A fitted model's guesses for real and hypothetical materials (not calculations).

When tetragonal KPrTiO4 [#129] is calculated with ML-DFT (r2SCAN), the lattice vibrational free energy at 1000 K is -255 meV/atom.

We ran ML-DFT (r2SCAN) on tetragonal VPdCa [#129] and found that its resistivity–mean free path product (ρλ) is 19 ×10⁻¹⁶ Ω m².

We ran ML-DFT (r2SCAN) on Ba2Ir6GaSb [C2/m] and found that its rms Fermi velocity ⟨v_F²⟩^(1/2) is 2.6 ×10⁵ m/s.

We ran ML-r2SCAN+U on tetragonal Ba2FeBiO6 [#139] (at 300 K) and found that its κ_ph ∥ c is 4 W/m·K.

We ran ML-DFT (r2SCAN) on monoclinic F2Cr3Te6 [#12] and found that its magnitude of the spin polarization at the Fermi level is 21 %.

We ran ML-DFT (r2SCAN) on rhombohedral CdTi(BO3)2 [#148] and found that its second-order elastic constant C13 is 97 GPa.

We ran ML-DFT (r2SCAN) on monoclinic Y6Al3Zn8Rh [#12] and found that its interband imaginary permittivity ε″ at 1.5 eV is 23.

We ran ML-r2SCAN+rVV10 on LaSeSb [P63/mmc] and found that its reflectivity (450 nm) is 35 %.

We ran ML-DFT (r2SCAN) on tetragonal Ca6PdAg [#139] and found that its solar absorptance of an opaque sample is 28 %.

We ran ML-DFT (r2SCAN) on trigonal Li14P2S3N6 [#147] and found that its hole polaron stabilization energy is 238 meV.

When rhombohedral C2H3O3PPb [#148] is calculated with ML-r2SCAN+rVV10, the valence-band separation E_v1 − E_v2 is 0.02 eV.

When Sr3Zn2Ga [R-3m] is calculated with ML-DFT (r2SCAN), the second-order elastic constant C12 is 16 GPa.